Surrogate-model predictions

At the surrogate r2SCAN+rVV10 level, a rhombohedral RbSmO2(0001)/hexagonal AlN(0001)A junction shows a W_sep of 0.7 J/m^2.
At the surrogate r2SCAN+rVV10 level, a trigonal Ag2F(01-11)/GaSe(0001) [P-6m2] junction (remark: this method failed a lab check: work of separation) shows a W_sep of 0.6 J/m^2.
According to surrogate r2SCAN+rVV10, Os(0001) deposited on ReO3(110) (remark: this method has passed no lab check, and failed one on pairs that react) has a W_sep of 1.1 J/m^2.
At the surrogate r2SCAN+rVV10 level, a tetragonal Zr5Te4(100)/rhombohedral PrAlO3(01-12) junction (remark: this method failed a lab check: work of separation) shows a W_sep of 0.8 J/m^2.
At the surrogate r2SCAN+rVV10 level, R-3c Ti2O3(11-20) on R-3m MgCN2(11-20) (remark: this method failed a lab check: work of separation) shows a W_sep of 0.9 J/m^2.
According to surrogate r2SCAN+rVV10, a cubic GeTe(100)/orthorhombic RuAs2(101) junction has a W_sep of 1.7 J/m^2.
At the surrogate r2SCAN+rVV10 level, a cubic HfN(100)/tetragonal K2PdCl4(001) junction (remark: this method failed a lab check: work of separation) shows a W_sep of 1.4 J/m^2.
At the surrogate r2SCAN+rVV10 level, a hexagonal Tm(10-10)/orthorhombic BaAg2(011) junction shows a W_sep of 1.5 J/m^2.
At the surrogate r2SCAN+rVV10 level, Fm-3m Au(111) on Pm-3m Ni3Si(100) shows a W_sep of 3.5 J/m^2.
According to surrogate r2SCAN+rVV10, a rhombohedral RbDyS2(11-20)/rhombohedral Th3N4(0001) junction has a W_sep of 0.9 J/m^2.
According to surrogate r2SCAN+rVV10, a tetragonal Fe2B(001)/monoclinic InTaO4(110) junction (remark: this method failed a lab check: work of separation) has a W_sep of 1.8 J/m^2.
According to surrogate r2SCAN+rVV10, Fm-3m Ni(110) on Fm-3m TiC(100) has a W_sep of 3 J/m^2.
According to surrogate r2SCAN+rVV10, a tetragonal KN3(112)/cubic BaO(100) junction has a W_sep of 0.3 J/m^2.
According to surrogate r2SCAN+rVV10, a cubic ScPt(110)/cubic MgAu(111) junction has a W_sep of 2 J/m^2.
According to surrogate r2SCAN+rVV10, a hexagonal Hf5Si3(10-10)/tetragonal CoPt(101) junction has a W_sep of 4.5 J/m^2.
According to surrogate r2SCAN+rVV10, Ba(110) deposited on Ta2C(0001) (remark: this method has passed no lab check, and failed one on pairs that react) has a W_sep of 1.9 J/m^2.
According to surrogate r2SCAN+rVV10, a rhombohedral Ga2O3(10-11)/tetragonal Bi2MgO6(100) junction has a W_sep of 1.4 J/m^2.
At the surrogate r2SCAN+rVV10 level, an orthorhombic CoGe2(201)/cubic Al(110) junction shows a W_sep of 2.4 J/m^2.
According to surrogate r2SCAN+rVV10, a cubic MgSc2S4(110)/tetragonal AlInAs2(100) [zincblende (110)] junction has a W_sep of 0.8 J/m^2.
According to surrogate r2SCAN+rVV10, Cmcm HfSi2(010) on P6/mmm TaB2(0001) has a W_sep of 5 J/m^2.
At the surrogate r2SCAN+rVV10 level, a cubic Fe(110)/cubic Nb3Al2C(100) junction shows a W_sep of 4.1 J/m^2.
At the surrogate r2SCAN+rVV10 level, an orthorhombic Ti3B4(001)/cubic ZrRh3(100) junction shows a W_sep of 5.1 J/m^2.
According to surrogate r2SCAN+rVV10, a cubic LuIr2(100)/hexagonal Nb4AlC3(0001) junction has a W_sep of 4.7 J/m^2.
According to surrogate r2SCAN+rVV10, Pbcn Mo2C(010) on Pm-3n W(110) has a W_sep of 5.6 J/m^2.